Surrogate-model predictions

zincblende GaAs (F4̄3m), complex of a C atom occupying an As lattice site and Ni at an interstitial site / surrogate HSE06 / binding energy (energy released on pairing) for C_As′ + Niᵢ× → (C_As–Niᵢ)′ 0.24 eV
2H-WSe₂ (P6₃/mmc), complex of an Al atom occupying a W lattice site and a Lu atom occupying a W lattice site / ML-predicted HSE06 / binding energy (energy released on pairing) for Al_W× + Lu_W× → (Al_W–Lu_W)× 1.14 eV
bixbyite In₂O₃, complex of a Si atom occupying an In lattice site and a Ta atom occupying an In lattice site / ML-predicted HSE06 / binding energy (energy released on pairing) for Si_In• + Ta_In•• → (Si_In–Ta_In)••• -0.09 eV
tetragonal SrTiO₃ (I4/mcm), complex of a C atom occupying a Ti lattice site and a missing O atom / ML-HSE06 / binding energy (energy released on pairing) for neutral pair from neutral constituents 0.89 eV
wurtzite GaN (P6₃mc), complex of a Re atom occupying a Ga lattice site and Mn at an interstitial site / ML-HSE06 / binding energy (energy released on pairing) for Re_Ga• + Mnᵢ× → (Re_Ga–Mnᵢ)• 1.15 eV
wurtzite ZnO (P6₃mc), complex of an As atom occupying an O lattice site and a Si atom occupying a Zn lattice site / estimated HSE06 / binding energy (energy released on pairing) for Fermi level at the conduction band minimum 1.49 eV
theta-Al₂O₃ (C2/m), complex of a Mn atom occupying an Al lattice site and H at an interstitial site / ML-predicted HSE06 / binding energy (energy released on pairing) for Fermi level at the valence band maximum -1.13 eV
HfZrO4 (Pc), Cd on Hf's site next to Ti on Hf's site, an ordered alloy / surrogate HSE06 / binding energy (energy released on pairing) for Cd_Hf′′ + Ti_Hf′′ → (Cd_Hf–Ti_Hf)′′′′ -0.48 eV
baddeleyite (ZrO₂), complex of a Ga atom occupying a Zr lattice site and a Mo atom occupying a Zr lattice site / ML-HSE06 / binding energy (energy released on pairing) for Ga_Zr× + Mo_Zr•• → (Ga_Zr–Mo_Zr)•• 0.33 eV
rutile GeO₂, complex of a Si atom occupying an O lattice site and a Ta atom occupying a Ge lattice site / ML-predicted HSE06 / binding energy (energy released on pairing) for Si_O× + Ta_Ge• → (Si_O–Ta_Ge)• 0.18 eV
4H-SiC, complex of a Cl atom occupying a C lattice site and a Ti atom occupying a Si lattice site / surrogate HSE06 / binding energy (energy released on pairing) for Cl_C× + Ti_Si× → (Cl_C–Ti_Si)× 1.44 eV
zincblende GaP, complex of a B atom occupying a Ga lattice site and an O atom occupying a P lattice site / ML-HSE06 / binding energy (energy released on pairing) for B_Ga× + O_P′ → (B_Ga–O_P)′ 0.49 eV
monoclinic Ga₂O₃, complex of a P atom occupying a Ga lattice site and Li at an interstitial site / ML-HSE06 / binding energy (energy released on pairing) for neutral pair from neutral constituents 0.38 eV
anatase TiO₂ (I4₁/amd), complex of a C atom occupying an O lattice site and a missing Ti atom / ML-estimated HSE06 / binding energy (energy released on pairing) for Fermi level at the conduction band minimum 0.75 eV
monoclinic HfO2 (P21/c), Y on Hf's site next to interstitial O / surrogate HSE06 / binding energy (energy released on pairing) for Y_Hf′ + Oᵢ• → (Y_Hf–Oᵢ)× 0.64 eV
cubic Y₂O₃, complex of a Cu atom occupying an Y lattice site and Li at an interstitial site / ML-predicted HSE06 / binding energy (energy released on pairing) for neutral pair from neutral constituents 5.02 eV
alpha-quartz SiO₂ (P3₂21), complex of a Be atom occupying a Si lattice site and a Be atom occupying a Si lattice site / estimated HSE06 / binding energy (energy released on pairing) for neutral pair from neutral constituents 2.48 eV
cuprite Cu₂O, complex of a Na atom occupying a Cu lattice site and a Ni atom occupying a Cu lattice site / estimated HSE06 / binding energy (energy released on pairing) for Fermi level at the valence band maximum 0.13 eV
cubic GaSb, complex of a Sn atom occupying a Ga lattice site and a Te atom occupying a Sb lattice site / estimated HSE06 / binding energy (energy released on pairing) for Fermi level in the middle of the gap -0.31 eV
diamond cubic Si, complex of a substitutional Cl dopant and a substitutional Se dopant / estimated HSE06 / binding energy (energy released on pairing) for Cl_Si× + Se_Si× → (Cl_Si–Se_Si)× 2.4 eV
zinc-blende InP (F-43m), B on In's site next to Be on In's site / estimated HSE06 / binding energy (energy released on pairing) for B_In× + Be_In′ + 2 h⁺ → (B_In–Be_In)• -0.03 eV
zincblende Si₀.₅Ge₀.₅, complex of a Li atom occupying a Ge lattice site and vanadium at an interstitial site, ordered alloy structure / ML-predicted HSE06 / binding energy (energy released on pairing) for Li_Ge′′ + vanadiumᵢ• → (Li_Ge–vanadiumᵢ)′ 1.73 eV
hexagonal La₂O₃, complex of a Ni atom occupying a La lattice site and a Sr atom occupying a La lattice site / surrogate HSE06 / binding energy (energy released on pairing) for Ni_La′ + Sr_La′ → (Ni_La–Sr_La)′′ 0.05 eV
CuAu-I ordered InGaAs2 (P-4m2), Ba on In's site next to Ca on In's site, an ordered alloy / estimated HSE06 / binding energy (energy released on pairing) for Ba_In× + Ca_In′ → (Ba_In–Ca_In)′ 0.09 eV